Throughout this document, values are a machine-learned model's estimates of what the named functional would produce, not calculations or measurements. Some random noise has been added.

Property: pairing energy for neutral pair from neutral constituents (positive = bound); system: the aluminum-hydrogen pair (Al$_\text{i}$–H$_\text{i}$) in molybdenite (MoS$_2$) (P6$_3$/mmc); estimated HSE06 value: 1.1 eV.
In the case of the complex formed by Mn incorporated on the Ce sublattice and Se incorporated on the O sublattice in fluorite CeO2, the binding energy (positive if they attract) (between neutral defects) from estimated HSE06 is 2.8 eV.
The table lists the estimated HSE06 pair binding energy (neutral pair from neutral constituents, energy released on pairing) for the C<sub>O</sub>–Na<sub>i</sub> center in B4 zinc(II) oxide as 2.03 eV.
Estimated HSE06 predicts the binding energy (positive if they attract) (between neutral defects) for $\mathrm{Na_{i}}$-$\mathrm{Hf_{i}}$ in zinc oxide (ZnO) to be 1.0 eV.
As for a vacancy of O next to interstitial S in rutile SnO2 (P42/mnm), the pair binding energy for neutral defects (energy released on pairing) with estimated HSE06 comes out at 5.24 eV.
The short answer is that the estimated HSE06 binding energy (positive if they attract) (between neutral defects) for a vacancy of Zr next to Bi on Zr's site in monoclinic ZrO2 (P21/c) is about 2.60 eV.
For the complex formed by a F substitutional on Se and a Cu interstitial (F_Se–Cu_i) in cubic ZnSe, the complex binding energy (neutral pair from neutral constituents, positive = bound) expected from estimated HSE06 is 0.9 eV.
Density functional theory with estimated HSE06 puts the complex binding energy for neutral pair from neutral constituents (energy cost of separating the pair) for a F–N defect pair (F_i–N_As) in CuAu-I ordered In0.5Ga0.5As (an ordered alloy) at 1.34 eV.
The binding energy (positive if they attract) (between neutral defects) for interstitial Ag next to interstitial C in 2H-WSe2 (P63/mmc), according to estimated HSE06, is 0.7 eV.
The pairing energy (energy released on pairing) for neutral defects for the F-Al pair (F_Se–Al_i) in zinc-blende ZnSe (F-43m), according to estimated HSE06, is 2.4 eV.
